Values estimated by a neural network for possibly hypothetical materials (not first-principles results):

Compound  Symmetry  System  Method  Remark  Result
CsNb6Te8  P-3, No. 147  -  ML-r2SCAN+rVV10  -  compression modulus 71 GPa
B5C3N  P63/mmc, No. 194  N_B defect, at the chemical potential limit most favorable to the defect  ML-r2SCAN with HSE06 band edges  further charges may be stable  defect formation energy at mid-gap 5.19 eV
As3Ga7  C2/m  -  ML-r2SCAN  -  ΔH_f -0.12 eV atom⁻¹
amorphous 57.6In2O3·30.5SiO2·5.9Ga2O3·5.9Al2O3  -  -  ML-r2SCAN  a learned potential made the glass  ε_s 12.9
La2VO2  I4/mmm  V and La on each other's sites, charge: 0  ML-r2SCAN  -  antisite pair formation energy (nearby sites) 4.43 eV
amorphous 81Ga2O3·10Al2O3·9P2O5  -  -  ML-r2SCAN+rVV10  a learned potential made the glass  density 4.68 g/cm^3
Ba5SbS4  I4/m, No. 87  -  ML-r2SCAN, from the Fermi surface  -  ⟨ħω_p⟩ 1.36 eV
Ag(001) deposited on PbWO4(001) (scheelite structure)  -  -  ML-r2SCAN+rVV10  this method failed a lab check  separation work 0.57 J m-2